Neural-network predictions for materials that may not exist (not first-principles results):

[ML-r²SCAN] AlOF [Pnma]: rigidity modulus = 64 GPa